Values estimated by a neural network for possibly hypothetical materials (not calculations):

Calculations on La₂SiO₅(10-1) grown on ZnSe(110) with ML-r²SCAN+rVV10 with HSE06 band edges yield a VBO (film relative to the substrate) of -2.00 eV.
With ML-r²SCAN+rVV10 with HSE06 band edges, we obtain for ScNiBi(110) grown on trigonal SiO₂(10-10) a VBO (film relative to the substrate) of 4.78 eV.
With ML-r²SCAN+rVV10 with HSE06 band edges, we obtain for P4/nmm PrSF(001) on P63/mmc BaAgSb(10-10) (remark: 4f levels left out) a VBO (film relative to the substrate) of -2.78 eV.
With ML-r²SCAN+rVV10 with HSE06 band edges, we obtain for RhF₃(10-14) grown on Te(10-10) a VBO (film relative to the substrate) of -1.48 eV.
Calculations on Bi₂SiO₅(100) grown on Xe(111) with ML-r²SCAN+rVV10 with HSE06 band edges yield a VBO (film relative to the substrate) of 0.25 eV.
Calculations on Ba₃P₄(010) grown on ZnO₂H₂(001) with ML-r²SCAN+rVV10 with HSE06 band edges yield a VBO (film relative to the substrate) of 3.72 eV.
With ML-r²SCAN+rVV10 with HSE06 band edges, we obtain for LiF(100) grown on t-HfO₂(001), lattice match 2 a VBO (film relative to the substrate) of -1.71 eV.
Calculations on ZnTe(110) grown on La₂SiO₅(100) with ML-r²SCAN+rVV10 with HSE06 band edges yield a VBO (film relative to the substrate) of 2.51 eV.